Rough figures, taken from calculations and perturbed at random.

Approximate r²SCAN puts the three-dimensional migration energy for diffusion of interstitial Si in zinc-blende boron arsenide (No. 216, +2 charge state) (remark: In r2SCAN a form with the displaced host atom further from the guest, or the host further rearranged, lies up to 0.8 eV below the lowest compact form) at about 2.0 eV.
In the case of As for Si in plane 4 (site 1, with 1 Ge and 3 Si as neighbours) at a contact of amorphous Ti0.33(Si,Ge)0.67 on Si0.5Ge0.5, sample 4, the electron Schottky barrier shift Δφ_Bn from approximate HSE06 + spin-orbit coupling (Ansatz) is -0.5 eV.
Evaluating the conduction band offset of β-Al0.75In0.25GaO3 with respect to β-Al0.25Ga1.75O3 for the β-(Al0.125Ga0.875)2O3/β-Al0.75In0.25GaO3 heterojunction, coherently strained to (−201)-oriented β-Ga2O3 with approximate dielectric-dependent hybrid + spin-orbit coupling gives about 0.53 eV.
The short answer is that the approximate PBE0 (+6/+5) CTL above the VBM for a N(O)-H(i) pair in hexagonal lanthanum oxide (remark: the host may rearrange around N_O–H_i(+6); N_O–H_i(+6) may not be converged; N_O–H_i(+5) may not be converged) is 0.65 eV.
